Estimated by a model fitted to DFT

Crystal, System, Method, Remark, Result
θ-Al2O3, nearest-neighbour configuration of Hf on the Al sublattice and P on the O sublattice, ML-HSE06, shallow levels aren't counted, transition level below conduction band (-1/-2) 0.44 eV
monoclinic HfO2, "nearest-neighbor pair of an extra, interstitial F atom and Si at an O site", ML-HSE06, -, "complex binding energy, Si_O(-2) + F_i(-1) → Si_O–F_i(-3) 0.22 eV"
alpha-quartz SiO2, nearest-neighbor pair of Li at a Si site and C in place of one O atom, ML-HSE06, -, binding energy (positive if they attract) (C_O(0) + Li_Si(-1) → C_O–Li_Si(-1)) 4.97 eV
2H-AlN, Si on Al's site next to Zn on Al's site, estimated HSE06, shallow levels aren't counted, transition level above valence band (+1/0) 0.41 eV